A fitted model's guesses (not simulated directly):

With ML-r²SCAN, we obtain for the a-SiO2/a-HfO2 interface with Pb–V oxide interlayer (cation ratio 75:25) (remark: a learned potential made the glass; this method failed a lab check; the HfO2 is largely crystalline) a gate threshold voltage shift of -0.76 V. With ML-r²SCAN, we obtain for Ti3Hg2B4 (Immm) a free-carrier plasma frequency of 3.5 eV. Calculations on Li4P4O8N4H4·4H2O (P-1) with ML-r²SCAN yield an optical permittivity ε_opt of 2.4. With ML-r²SCAN, we obtain for a single Ag ↔ Zn site swap in AgZnGa2 (Pmna) (charge: 0) a close anti-site pair energy of 0.0 eV. With ML-r²SCAN, we obtain for La4Zr2Al9In9 (Cmmm) an E_f of -0.4 eV atom⁻¹. Calculations on the interface of GaP with Ga0.6875In0.3125P (substrate: AlAs0.0625P0.9375(001)) with ML-HSE06 with spin–orbit coupling (remark: this method failed a lab check) yield a valence band discontinuity ΔE_v (positive if higher in GaP) of -0.1 eV. Calculations on SrGe4O9 (P321) with ML-r²SCAN+rVV10 yield a modulus of elasticity in shear of 44 GPa. Calculations on BaCaAl4O8 (Imm2) with ML-r²SCAN yield an optical permittivity ε_opt of 2.9.